According to ML-r2SCAN with HSE06's shift, amorphous Sb32Sn8Se60 (remark: a learned potential made the glass; this method failed a lab check) has a predicted Tauc bandgap Eg of 1.27 eV.

At the ML-r2SCAN level, a neutral Cu vacancy in FeCoCu (Cm) (Cu-rich) shows an E_f of 1.31 eV.

According to ML-r2SCAN+rVV10 with HSE06 band edges, monolayer HfSe2 on Y(10-10) (remark: this method failed a lab check) has an Ec − EF at the interface of 0.24 eV.

At the ML-r2SCAN on a learned potential's paths level, S vacancy diffusion in BaMgS3Zn (Pmn21, #31) (ion charge: -2, path: the easiest) shows an activation barrier for hopping of 0.98 eV.

According to ML-HSE06, substitutional F on the S site in sodalite-type Mg4N12P6S (remark: further charges may be stable) has a (+/0) donor level above the valence band of 3.77 eV.

At the ML-r2SCAN level, BiK2O9Si3 (2-1-16) (R3, #146) shows a surface formation energy of 0.70 J/m².

According to ML-PBEsol, HfInS2 (P-3m1, #164) has a shear modulus μ of 19.6 GPa.

At the ML-r2SCAN+rVV10 level, Br6CdCsIn (P312, #149) shows a me* of 0.69 m_0.

At the ML-r2SCAN level, the VIr/Ge(001) contact shows an interfacial energy of 1.06 J/m².

According to ML-r2SCAN+rVV10, Ba0.52Mg0.48OxNy glass (N/(N+O) = 0.2) (remark: a learned potential made the glass) has a material density of 4.65 g/cm^3.

According to ML-r2SCAN, AgLuTe2 (P3m1, #156) (temperature: 300) has a κL (avg., isotopically pure, 300 K, r2SCAN-BTE) of 0.80 W/mK.

According to ML-r2SCAN, CrO4Sr2 (011) (Pna21, #33) has a valence band maximum below the vacuum level of 2.79 eV.

At the ML-r2SCAN level, MnNi4Sc5 (C2/m, #12) shows a predicted band gap of 0.00 eV.

According to ML-r2SCAN+D3, As21Ge7S66Sb6 glass (remark: a learned potential made the glass) has an energy of formation per atom of -0.12 eV per atom.

According to ML-r2SCAN+rVV10 with HSE06 band edges, a Sr3Sn2O7(100)/WSe2(0001) stack has a valence-band offset (Sr3Sn2O7 minus WSe2) of -0.66 eV.

According to ML-HSE06 + SOC, the interface of GaAs with Zn0.25Cd0.1875Mg0.5625S on a (001) In0.3125Al0.6875P substrate (remark: this method failed a lab check) has a conduction-band offset (Zn0.25Cd0.1875Mg0.5625S minus GaAs) of 0.12 eV.

At the ML-r2SCAN with HSE06 band edges level, the YGa/AlN(000-1) contact (remark: this method failed a lab check) shows an Ec − EF at the interface of 2.32 eV.

At the ML-HSE06 level, calcium pyroniobate (Cmc21, #36) shows an ε∞ of 4.12.

According to ML-r2SCAN, CaLaBiO (P4/nmm) has a shear modulus μ of 26.9 GPa.

According to ML-r2SCAN, Sc3Be on a ZrO2 substrate (remark: a learned potential made the glass; this method failed a lab check) has an effective workfunction Φ_eff of 3.61 eV.

According to ML-r2SCAN+rVV10 with HSE06 band edges, C2/m AlNbO4(20-1) on P42/mnm TiO2(100), fit 3 has a valence-band offset (AlNbO4 minus TiO2) of 1.22 eV.

According to ML-r2SCAN, a single Nb ↔ Ca site swap in Ca7Nb6O21 (R-3, #148) (charge: 0) has a formation energy of a pair of neighbouring anti-site defects of 2.07 eV.

According to ML-r2SCAN+rVV10, Ag8Ga7Te85 glass (remark: a learned potential made the glass) has a ΔE_form of 0.05 eV per atom.

According to ML-r2SCAN, BaCdS2 (101) (Pmc21, #26) has a surface formation energy of 0.51 J/m².

At the ML-HSE06 level, La2Pb (Pnma, #62) shows a predicted band gap of 0.00 eV.

At the ML-r2SCAN level, Zr0.66Ti0.18Ge0.16O2 glass (remark: a learned potential made the glass) shows a static dielectric constant ε0 of 20.9.

At the ML-r2SCAN+rVV10 level, Ba2N3Ta (Cmce, #64) shows a me* of 0.75 m_0.

At the ML-r2SCAN level, NiReO4Cl (C2/m) shows a predicted band gap of 2.29 eV.

At the ML-r2SCAN+rVV10 level, Si0.44Mg0.34Al0.22O1.55 glass (remark: a learned potential made the glass) shows a ΔE_form of -3.04 eV per atom.

According to ML-r2SCAN, Rh2Sr2Zn (C2/c, #15) has a formation energy of -0.37 eV per atom.

At the ML-r2SCAN+rVV10 level, the (100) surface of Zn4Sn5Sb4Pb5 (I4/m) shows a WF of 4.21 eV.

At the ML-r2SCAN+rVV10 level, Cs6Ge5S7Se6 (C2/m, #12) shows an effective mass (holes) of 5.1 m_0.